Machine-learning estimates, not calculations

{"formula": "2H-AlN", "case": "Si at a N site beside substitutional As on the N sublattice", "xc": "ML-HSE06", "fixed-charge binding energy for As_N(0) + Si_N(0) → As_N–Si_N(0) [eV]": 0.59}
{"formula": "cubic BN", "case": "substitutional scandium on the boron sublattice beside a Be_B substitution", "xc": "estimated HSE06", "binding energy of the neutral pair [eV]": 0.49}
{"formula": "monoclinic ZrO2", "sg": "P21/c", "case": "Hf on Zr's site next to interstitial C", "xc": "estimated HSE06", "binding energy (positive if they attract) (Hf_Zr(0) + C_i(-2) → Hf_Zr–C_i(-2)) [eV]": 0.07}
{"formula": "monoclinic HfO2", "case": "mobile interstitial Pd in charge state 0", "xc": "ML-estimated r2SCAN", "migration energy [eV]": 2.35}
{"formula": "germanium", "case": "nearest-neighbour configuration of Sb at a site normally held by Ge and an extra Cl atom between lattice sites", "xc": "surrogate HSE06", "remark": "shallow levels aren't counted", "(+1/0) level measured from the valence band maximum [eV]": 0.41}
{"formula": "α-quartz SiO2", "case": "first-neighbour pair formed by a single Li interstitial and a single Cu interstitial", "xc": "estimated HSE06", "equilibrium binding energy at the conduction band's bottom [eV]": -0.05}
{"formula": "C", "sg": "No. 227", "case": "As on a lattice site complexed with interstitial vanadium", "xc": "ML-estimated hybrid DFT (HSE06)", "association energy (energy released on pairing) for As_C[+1] + vanadium_i[+1] ⇌ (As_C–vanadium_i)[+2] [eV]": -0.44}
{"formula": "zinc-blende ZnS", "case": "mobile interstitial Ge [0]", "xc": "ML-predicted HSE06", "migration barrier [eV]": 0.8}
{"formula": "4H-SiC", "sg": "P63mc", "case": "nearest-neighbor pair of a nickel interstitial and a phosphorus atom occupying a silicon site", "xc": "ML-predicted HSE06", "binding energy (positive if they attract) (between neutral defects) [eV]": 0.92}
{"formula": "Hf0.5Zr0.5O2 in hafnia's polar orthorhombic form, with Hf and Zr in alternate (001) planes", "case": "single Zr vacancy and substitutional Sr on the Hf site side by side", "xc": "estimated HSE06", "binding energy of the neutral pair [eV]": 1.81}
{"formula": "wurtzite GaN", "case": "Fe_Ga-Y_Ga complex", "xc": "estimated HSE06", "binding energy for all-neutral constituents [eV]": 0.07}
{"formula": "theta-Al2O3", "case": "Ag at a site normally held by Al adjacent to substitutional Te on the O site", "xc": "estimated HSE06", "binding energy associated with Ag_Al(0) + Te_O(+3) → Ag_Al–Te_O(+3) [eV]": 3.89}
{"formula": "InGaZnO4", "sg": "P2/m", "case": "first-neighbour pair formed by the Sc-on-In substitution and substitutional S on the O site, an ordered alloy", "xc": "ML-HSE06", "remark": "shallow levels aren't counted", "(+4/+2) level measured from the valence band maximum [eV]": 0.64}
{"formula": "bixbyite In2O3", "case": "C in place of one O atom next to a Sr atom occupying an In site", "xc": "ML-estimated HSE06", "energy gain upon C_O(+2) + Sr_In(-1) → C_O–Sr_In(+1) [eV]": 1.08}
{"formula": "β-Ga2O3", "sg": "C2/m", "case": "first-neighbour pair formed by substitutional Hf on the Ga site and the Fe_Ga substitutional defect", "xc": "ML-predicted HSE06", "remark": "shallow levels aren't counted", "thermodynamic charge transition level (+1/0) from the valence band [eV]": 3.24}
{"formula": "zinc-blende InP", "sg": "F-43m", "case": "complex of a selenium atom occupying a phosphorus site and a C_i interstitial", "xc": "estimated HSE06", "fixed-charge binding energy (q = +2) [eV]": -0.33}
{"formula": "rutile GeO2", "case": "Si-on-Ge substitution next to one K atom in an interstitial position", "xc": "ML-estimated HSE06", "Fermi-level-dependent binding energy at mid-gap [eV]": 0.13}
{"formula": "zinc-blende GaAs", "case": "W_Ga substitutional defect and one Co atom in an interstitial position side by side", "xc": "ML-HSE06", "remark": "shallow levels aren't counted", "position of the +2/+1 level above the VBM [eV]": 0.6}
{"formula": "hexagonal La2O3", "sg": "P-3m1", "case": "nearest-neighbour configuration of one Zr atom in place of a host La atom and the Ni_i defect", "xc": "surrogate HSE06", "remark": "shallow levels aren't counted", "transition level above valence band (+1/-1) [eV]": 4.69}
{"formula": "hafnon (HfSiO4)", "case": "vacancy left by a missing O atom and W substituting for Si side by side", "xc": "surrogate HSE06", "remark": "shallow levels aren't counted", "position of the +1/0 level above the VBM [eV]": 4.46}
{"formula": "bulk 2H-WSe2", "case": "In on W's site next to Ti on W's site", "xc": "ML-estimated HSE06", "remark": "shallow levels aren't counted", "transition level below conduction band (-1/-2) [eV]": 0.9}
{"formula": "zinc-blende GaP", "case": "O interstitial with charge -2", "xc": "ML-predicted HSE06", "diffusion barrier [eV]": 1.79}
{"formula": "SnO", "sg": "P4/nmm", "case": "C migration by the interstitial mechanism, tetragonal, charge +2", "xc": "ML-estimated r2SCAN", "migration barrier [eV]": 1.07}
{"formula": "zinc-blende ZnTe", "case": "nearest-neighbor pair of a F_i interstitial and Fe in place of one Zn atom", "xc": "surrogate HSE06", "binding energy with pair and constituents neutral [eV]": 0.35}